crystal	space group	method	vibrational free energy (298 K) [meV/atom]
monoclinic cadmium zinc telluride CdZn4Te5	P21	ML-r2SCAN+rVV10	-51
cubic Al8SbP7	F-43m	ML-r2SCAN	23
cubic Ca4Bi6O12Te	I-43m	ML-r2SCAN	3
rhombohedral Ag2Zn(CO3)2	R-3	ML-r2SCAN	52
triclinic Cs3NaAlFe3O8	P-1	ML-r2SCAN	13
cubic intermetallic TaPt3	Pm-3m	ML-r2SCAN	-50
tetragonal LaCaSbO	P4/nmm	ML-r2SCAN	-22
orthorhombic yttrium vanadium oxide Y3VO7	C2221	ML-r2SCAN	37
rhombohedral silver vanadium fluoride Ag6VF12	R-3	ML-r2SCAN	-25
SrSc2CdAg2Te4Se2	P21	ML-r2SCAN+rVV10	-57
orthorhombic yttrium titanium oxide Y4TiO8	Pnma	ML-r2SCAN	38
monoclinic ScTlSb2S6	P21	ML-r2SCAN+rVV10	-27